compound; functional; remark; conduction band step from the first layer to the second layer [eV]
In0.8125Ga0.1875As0.6875P0.3125/Zn0.25Cd0.125Mg0.625Se interface grown on InP(001); ML-HSE06 + spin-orbit coupling; this method failed a lab check; 0.77
GaSb0.3125As0.6875/In0.4375Al0.5625As0.875Sb0.125 interface grown on In0.0625Al0.9375As(001); ML-HSE06 + spin-orbit coupling; this method failed a lab check; 0.11
GaAs/Al0.625Ga0.375As0.9375P0.0625 interface grown on In0.1875Al0.8125As(110); ML-HSE06 + spin-orbit coupling; this method failed a lab check; 0.50
GaSb0.375As0.625/GaSb0.4375As0.5625 interface grown on InP(110); ML-HSE06 + spin-orbit coupling; this method failed a lab check; 0.07
Sn0.125Ge0.875/Ge0.5Si0.5 interface grown on GaAs(001); ML-HSE06 + spin-orbit coupling; this method failed a lab check; -0.17
Mg0.5625Zn0.4375Te/Cd0.625Hg0.375Te interface grown on CdTe(001); ML-HSE06 + spin-orbit coupling; this method failed a lab check; -1.16
Al0.4375In0.5625P/InP0.5As0.5 interface grown on InP(001); ML-HSE06 + spin-orbit coupling; this method failed a lab check; -0.63
Ga0.875Al0.125As/ZnTe interface grown on InP(110); ML-HSE06 + spin-orbit coupling; this method failed a lab check; 1.16
AlSb0.625As0.375/MgS interface grown on InP(110); ML-HSE06 + spin-orbit coupling; this method failed a lab check; -0.03
Ge/In0.25Al0.75As0.1875Sb0.8125 on In0.125Ga0.875As(001); ML-HSE06 + spin-orbit coupling; this method failed a lab check; 0.11
Mg0.3125Zn0.6875Se/Ge0.6875Si0.3125 interface grown on GaAs(110); ML-HSE06 + spin-orbit coupling; this method failed a lab check; -0.13
In0.5Al0.5P/In0.1875Al0.8125P0.875Sb0.125 on GaAs(001); ML-HSE06 + spin-orbit coupling; this method failed a lab check; -0.19
In0.75Ga0.25As0.1875P0.8125/Zn0.1875Cd0.6875Mg0.125S0.8125Se0.1875 interface grown on Al0.5Ga0.5As(110); ML-HSE06 + spin-orbit coupling; this method failed a lab check; -0.22
In0.3125Ga0.6875As0.0625Sb0.9375/GaSb interface grown on GaSb(001); ML-HSE06 + spin-orbit coupling; this method failed a lab check; 0.19
Ge0.53125Si0.46875/Si0.6875Ge0.28125Sn0.03125 interface grown on Si0.375Ge0.625(001); ML-HSE06 + spin-orbit coupling; this method failed a lab check; -0.17
In0.3125Al0.6875As0.6875Sb0.3125/Hg0.5Mg0.5Se on ZnTe(001); ML-HSE06 + spin-orbit coupling; this method failed a lab check; -0.82
Ge0.0625Si0.9375/Si0.5625Ge0.34375Sn0.09375 interface grown on Si0.90625Ge0.09375(001); ML-HSE06 + spin-orbit coupling; this method failed a lab check; 0.10
AlAs/InP interface grown on GaAs(110); ML-HSE06 + spin-orbit coupling; this method failed a lab check; -0.25
In0.5Ga0.5As/GaP0.5625Sb0.4375 on InP(001); ML-HSE06 + spin-orbit coupling; this method failed a lab check; 0.65
Ge/Al0.5Ga0.5As0.8125Sb0.1875 interface grown on GaSb(110); ML-HSE06 + spin-orbit coupling; this method failed a lab check; 0.63
Ga0.9375In0.0625N/ZnO interface grown on GaN(0001); ML-HSE06 + spin-orbit coupling; this method failed a lab check; -0.21
MgS0.5625Se0.1875Te0.25/InAs interface grown on In0.75Al0.25As(001); ML-HSE06 + spin-orbit coupling; this method failed a lab check; -1.40
Si0.84375Ge0.15625/Si0.15625Ge0.84375 on Si0.5Ge0.5(001); ML-HSE06 + spin-orbit coupling; this method failed a lab check; 0.51
Hg0.3125Mg0.6875S0.625Te0.375/In0.125Al0.75Ga0.125As0.1875Sb0.8125 interface grown on InAs(001); ML-HSE06 + spin-orbit coupling; this method failed a lab check; 0.86
GaP/Al0.375Ga0.625As0.0625P0.9375 interface grown on AlAs0.625P0.375(001); ML-HSE06 + spin-orbit coupling; this method failed a lab check; -0.08
InP0.625As0.375/In0.25Al0.1875Ga0.5625As0.125Sb0.875 interface grown on In0.125Al0.875Sb(001); ML-HSE06 + spin-orbit coupling; this method failed a lab check; 0.54
Ga0.6875Al0.3125Sb/GaSb interface grown on InP(001); ML-HSE06 + spin-orbit coupling; this method failed a lab check; -0.04
GaN/Cd0.1875Zn0.8125O on GaN(10−10); ML-HSE06 + spin-orbit coupling; this method failed a lab check; -0.76
AlAs0.875Sb0.125/In0.25Al0.75As0.8125P0.1875 on GaAs(110); ML-HSE06 + spin-orbit coupling; this method failed a lab check; 0.06
In0.5Ga0.5As0.625P0.375/InP on InP(001); ML-HSE06 + spin-orbit coupling; this method failed a lab check; 0.12
InAs/In0.875Ga0.125As0.75Sb0.25 interface grown on InAs(001); ML-HSE06 + spin-orbit coupling; this method failed a lab check; 0.07
Al0.3125In0.6875As/In0.0625Al0.9375As0.5625Sb0.4375 interface grown on InP(001); ML-HSE06 + spin-orbit coupling; this method failed a lab check; 0.65